## Al<sub>3</sub>VO<sub>7</sub> [Pbcn, no. 60], promethium at the aluminum position, at the chemical potential limit most favorable to the defect
ML-r2SCAN with HSE06 band edges results
remark: further charges may be stable
formation energy with Fermi level in mid gap: 2.83 eV

## ordered K<sub>2</sub>Mg<sub>0.5</sub>Zn<sub>0.5</sub>H<sub>2</sub>F<sub>2</sub> [P1, no. 1]
ML-DFT-HSE06 results
predicted band gap: 5.23 eV